Rough figures, taken from calculations and perturbed at random.

The entry for phosphorus substituted for germanium or silicon at the interface of Ge grown on Si(001) (1.69×10¹⁴/cm²) records the approximate HSE06 segregation energy (from the interior of Si) as 0.0 eV.
In the approximate r²SCAN+rVV10 with HSE06 band edges description of HfSeS on ZrSeS, the electron barrier from the lower sheet into the upper is about -0.1 eV.
Density functional theory with approximate r2SCAN puts the lowest energy found relative to the nearest pair (charge +2, 4.22 Å apart) for a defect pair of Al on the Y site and a vacant O site in cubic Y2O3 at 0.9 eV.
Result for a defect pair of Al on the Ti site and Nb on the Ti site in rutile TiO2 (remark: sensitive to the host's soft mode), approximate HSE06 level, transition level below conduction band (0/-1): about 0.89 eV.
The entry for a Σ5(310) Cu grain boundary with O at interstitial site 1 and S at the loose substitutional site records the approximate r2SCAN segregation energy per defect as -1.26 eV.
For diffusion of the Pt_Ru-Va_Ru complex in Ru, the activation energy of diffusion expected from approximate r2SCAN is about 4.8 eV.
